Estimates, from a fitted model

ML-estimated bulk modulus [gigapascals]:
Sn0.04Ge0.96Te is 35.8
Be4Ge2O7(OH)2 is 78
EuCr6Ge3B3O18 is 154
CaSr3Ti4O12 is 170
BAs0.25P0.75 is 165
SrEr2 is 26.1
Dy3LaO14SiTi3 is 163
PrAsS is 85
SrMn0.7Zn0.3Sb2 is 42.0
Na2Zr3 is 32.5
BaFe2Sn9 is 58
NaBa3TaO6 is 85
Sr0.5Mg0.5I2 is 18.2
MgP2O6 is 76
LaRuNO is 148
Ho2TiO5 is 143
PrH1.75F0.15 is 68
LaB12Os4 is 272
holmium thiophosphate (HoPS4) (I41/amd, #141) is 52
K4Sc2Si4O13 is 92
MoC is 351
SiMoSe2S2 is 38.8
Yb5C3 is 75
B4W3 is 360